| Crystal | Space group | Functional | ρ(300 K) [μΩ·cm] |
|---|---|---|---|
| ScTa3 | Pm-3m | ML-DFT (r2SCAN) | 48 |
| TbIn2Si2 | P-3m1 | ML-DFT (r2SCAN) | 20.4 |